Properties predicted by machine learning for materials that may not exist (not calculations):

* CuPt$_{2}$TiO$_{7}$ (P-1, No. 2): ML-r2SCAN+U (remark: without LO-TO splitting) highest optical phonon frequency at Γ 732 cm-1
* TlAlTe$_{2}$ (I-42d, No. 122), neutral Tl-site vacancy (VTl), Tl-rich limit: ML-r2SCAN+rVV10 formation energy E$_{f}$ 1.10 eV
* InMo$_{3}$F$_{12}$ (R-3, No. 148), (01-12) facet, from the bulk band edges: ML-r2SCAN meta-GGA IP 6.86 eV
* face-centered cubic Ag(110)/wurtzite-stannite Cu$_{2}$MgSiSe$_{4}$(010) contact: ML-r2SCAN+rVV10 with HSE06 band edges (remark: this method failed a lab check) φ$_{Bn}$ 0.84 eV
* Sr2H2O (Ibam): ML-HSEsol (remark: without LO-TO splitting) highest optical phonon frequency at Γ 987 cm-1
* Sm$_{6}$Zr$_{3}$Al$_{2}$Co$_{6}$Si$_{15}$ (C2/m, No. 12): ML-r2SCAN meta-GGA shear modulus of elasticity 86 GPa
* melt-quenched amorphous Ge$_{0.15}$Si$_{0.16}$Te$_{0.69}$: ML-r2SCAN+D3 (remark: a learned potential made the glass) predicted bandgap without tail states 1.06 eV
* CsP$_{4}$N$_{7}$ (Pnma, No. 62): ML-r2SCAN meta-GGA m$_{h}$* 2.19 m_0
* Fe$_{2}$MnPt (I4mm, No. 107): ML-r2SCAN meta-GGA orientation-averaged linear expansion coefficient α(300 K) 12.2 ppm/K
* InAs$_{1-x}$P$_{x}$ (x = 0.8125)–AlAs heterointerface, coherently strained to (110)-oriented GaAs: ML-HSE06+SOC (remark: this method failed a lab check) barrier height for electrons going from InAs$_{0.1875}$P$_{0.8125}$ to AlAs 0.34 eV
* Tl$_{3}$Zn$_{2}$MnF$_{9}$ (P-3m1, No. 164): ML-r2SCAN+U effective mass of electrons 0.50 m_0
* Sr₃Nb₃ReSn₃Au₃₅ (P6̄2m): ML-r2SCAN meta-GGA predicted energy gap 0.00 eV
* Cu$_{2}$BInSe$_{4}$ (I-4, No. 82), neutral Cu-site vacancy (VCu), Cu-rich limit: ML-r2SCAN meta-GGA formation energy E$_{f}$ 0.00 eV
* SbTe (R-3m), Sb and Te on each other's sites, charge: 0: ML-r2SCAN+rVV10 formation energy of a close antisite pair 0.24 eV
* Ba$_{3}$Sr$_{7}$CdGa$_{3}$ (Cmmm, No. 65): ML-r2SCAN meta-GGA electrical resistivity at 300 K 128 μΩ-cm
* C$_{10}$H$_{10}$F$_{2}$Zr$_{2}$O$_{4}$ (P2$_{1}$, No. 4): ML-r2SCAN+rVV10 m$_{h}$* 4.0 m_0